compound & space group & functional & estimated bandgap [eV] \\
\hline
CdZnO2 & Pna21 & ML-GW (G0W0@r2SCAN) & 1.5 \\
LiLa2MgO2Se2 & P-4m2 & ML-hybrid DFT (HSE06) & 0.0 \\
KTiO(NO$_3$)$_3$ & P2$_1$, no. 4 & ML-hybrid DFT (HSE06) & 4.3 \\
SrOs$_2$P$_2$ & I4/mmm, no. 139 & ML-hybrid DFT (HSE06) & 0.0 \\
SrAs$_2$ & I4$_1$22, no. 98 & ML-hybrid DFT (HSE06) & 1.0 \\
SeTeO$_5$ & P$\bar{1}$, no. 2 & an ML model of an optimally tuned hybrid with spin-orbit coupling & 4.5 \\
AgPoGe$_2$S$_9$ & Imm2, no. 44 & ML-hybrid DFT (HSE06) & 0.6 \\
KNa2Lu7O12 & C2/m & ML-hybrid DFT (HSE06) & 5.3 \\
Ta$_2$CrFeO$_8$ & Pbam, no. 55 & ML-GW (G0W0@r2SCAN) & 2.2 \\
Pd2AuF6 & C2/m & ML-hybrid DFT (HSE06) & 1.8 \\
Sr$_2$MgIrO$_6$ & P6$_3$mc, no. 186 & ML-hybrid DFT (HSE06) & 1.8 \\
ZnIn4P4Te & P1 & ML-G0W0 with spin-orbit coupling & 1.3 \\